Surrogate-model predictions

surrogate r²SCAN+rVV10 run on CrB4 (100)/Li (110) stack finished: work of separation = 3.55 J/m²
surrogate r²SCAN+rVV10 run on NiGe (011)/Al (111) stack finished: work of separation = 1.91 J/m²
surrogate r²SCAN+rVV10 run on Bi2Ir2O7 (111)/CaSO4 (100) stack (remark: this method failed a lab check: work of separation) finished: work of separation = 0.93 J/m²
surrogate r²SCAN+rVV10 run on CuAl2 (110)/PbS (111) stack (remark: this method failed a lab check: work of separation) finished: work of separation = 0.9 J/m²
surrogate r²SCAN+rVV10 run on Pm-3m CuAu3(111) on Fm-3m Fe3Al(100) finished: work of separation = 3.28 J/m²
surrogate r²SCAN+rVV10 run on Po (100)/PdCoO2 (0001) stack finished: work of separation = 2.92 J/m²
surrogate r²SCAN+rVV10 run on VTc (111)/K3P (0001) stack (remark: this method failed a lab check: work of separation) finished: work of separation = 0.86 J/m²
surrogate r²SCAN+rVV10 run on BaAgSb (10-10)/HfO2 (010) [Pbca] stack finished: work of separation = 0.91 J/m²
surrogate r²SCAN+rVV10 run on B-ended CuAl2-structured Mo2B (001)–V (110) interface (remark: this method has passed no lab check, and failed one on pairs that react) finished: work of separation = 5.67 J/m²
surrogate r²SCAN+rVV10 run on P63/mmc MoSe2(0001) on Cmc21 Ge2ON2(100) finished: work of separation = 0.44 J/m²
surrogate r²SCAN+rVV10 run on WSi2 (110)/LaMg (110) stack finished: work of separation = 2.77 J/m²
surrogate r²SCAN+rVV10 run on Fm-3m Pd(100) on P213 PdGa(100) finished: work of separation = 3.4 J/m²